Estimates, from a fitted model

Columns: ML-estimated volume per atom [Å³ per atom]; ML-estimated thermal conductivity k [W/(cm K)]
SnKN (P6_3mc, hexagonal): 21.2 0.0359
Al3PrH12 (Fm-3c, cubic): 10.72 0.0448
SbPF10 (Ibca): 14.78 0.0134
PdSe2O6: 14.33 0.0423
BaNZn: 21.8 0.0238
ZnLa2CaSe5: 25.3 0.0092
NaP6H10N2: 13.21 0.0161
C3Sr2TaN4: 15.77 0.0257
As2Cl3CuHg3: 24.5 0.0059
CuAsPtSe2: 19.30 0.0225
YOs4Mg12: 19.51 0.143
K3Ta2CuSe12: 27.7 0.0082
V2H6C2Se2I8O: 24.8 0.0110
SeRu2: 15.34 0.057
Ga17Pt0.1Rh9.9: 14.78 0.124
Sn4SEu6: 30.5 0.0097
C4I2O3: 21.4 0.0368
Rb6GeCl8: 33.3 0.0055
Fe0.82Cu0.18Cr2S4: 17.54 0.0283
AgH5In2IN: 16.87 0.0102
TiRb2H2S3F4: 18.57 0.0087
Sc3Lu: 25.9 0.127
MgLu8S13: 23.1 0.0266
CrEuGeS5: 21.2 0.0160
Re3Hf3C5: 11.87 0.163
Na6B12Cl2Br2O27: 12.27 0.0215
BaHfSnSe4: 28.4 0.0056
Cs2VNaS4: 31.7 0.0078
GeLiLu: 18.97 0.0312
Pb0.96Tl0.04Se: 28.8 0.0142
FeP2Ag6NO8 (P-1, triclinic): 13.41 0.0085
Sm2.82Tb0.18MoO6Cl3 (P6_3/m, hexagonal): 15.27 0.0146